Surrogate-model predictions

* SrF2(110) with a TiAl(110) overlayer: ML-predicted r2SCAN+rVV10 (remark: this method failed a lab check: work of separation) work of separation 0.7 J/m²
* Pd(111) on ZrSiO4(100) (zircon structure): ML-predicted r2SCAN+rVV10 (remark: this method failed a lab check: a work of adhesion's change between two substrates) work of separation 1 J/m²
* Ta5Si3(110) with a Zr3O(0001) overlayer: ML-predicted r2SCAN+rVV10 work of separation 4.1 J/m²
* P63mc BeO(10-10) on Fm-3m SnTe(111): ML-predicted r2SCAN+rVV10 work of separation 0.4 J/m²
* MgPd(110) with a Co2FeAl(110) overlayer: ML-predicted r2SCAN+rVV10 work of separation 3.2 J/m²
* InP(100) with an Au(110) overlayer: ML-predicted r2SCAN+rVV10 (remark: this method failed a lab check: work of separation) work of separation 2.1 J/m²
* P6/mmm TiB2(10-11) on I4/mmm MoSi2(101): ML-predicted r2SCAN+rVV10 work of separation 3.2 J/m²
* Ru7B3(10-10) with an Ir(110) overlayer: ML-predicted r2SCAN+rVV10 work of separation 5.2 J/m²
* In2S3(001) with a BeS(100) overlayer: ML-predicted r2SCAN+rVV10 work of separation 0.5 J/m²
* LaYO3(100) with a BaBiO3(10-1) overlayer: ML-predicted r2SCAN+rVV10 work of separation 1.7 J/m²
* BaO-ended BaTiO3(001) covered by K(110): ML-predicted r2SCAN+rVV10 (remark: this method failed a lab check: a work of adhesion's change between two substrates) work of separation 0.2 J/m²
* NbAs2(10-1) with a NbB(111) overlayer: ML-predicted r2SCAN+rVV10 work of separation 2.4 J/m²